These calculated values have been blurred a little, so none is exact

| formula | space group | case | theory | binding energy (attraction positive) for Be_Ga(-1) + C_O(+4) → Be_Ga–C_O(+3) [eV] |
|---|---|---|---|---|
| β-Ga2O3 | C2/m | Be replacing a Ga atom next to C on the O site | approximate HSE06 | 2.26 |